Surrogate-model predictions

Compound  Method  Remark  Work of separation [J m-2]
Pm-3m PrHg(111) on Pm-3m TmAu(100)  estimated r²SCAN+rVV10  -  2.23
BaF2(111) covered by Al(001)  estimated r²SCAN+rVV10  this method failed a lab check: a work of adhesion's change between two substrates  0.49
ScRh3(110) (Pm-3m) on top of Nb3Si2(110) (P4/mbm)  estimated r²SCAN+rVV10  -  5.64
Fm-3m Au(111) on R-3m Ba3As2O8(0001)  estimated r²SCAN+rVV10  this method failed a lab check: work of separation  0.47
Ta2AlC(0001) (P63/mmc) on top of PdSi(101) (Pnma)  estimated r²SCAN+rVV10  -  4.1
ZrSiS(001) (P4/nmm) on top of SrCl2(111) (Fm-3m)  estimated r²SCAN+rVV10  this method failed a lab check: work of separation  0.2
Ce(001) on LiAlO2(100) (γ-LiAlO2 structure)  estimated r²SCAN+rVV10  this method failed a lab check: a work of adhesion's change between two substrates  0.66
TaIr3(111) (Pm-3m) on top of PrMg(110) (Pm-3m)  estimated r²SCAN+rVV10  -  3.49
Fm-3m Pd(100) on Im-3m Nb(110)  estimated r²SCAN+rVV10  -  5.32
YPd3(111) (Pm-3m) on top of K3As(10-10) (P63/mmc)  estimated r²SCAN+rVV10  this method failed a lab check: work of separation  1.11
NiAs(10-11) (P63/mmc) on top of Cu2MgSiS4(110) (Pmn21)  estimated r²SCAN+rVV10  this method failed a lab check: work of separation  0.82
NdS(100) (Fm-3m) on top of Be(0001) (P63/mmc)  estimated r²SCAN+rVV10  -  1.52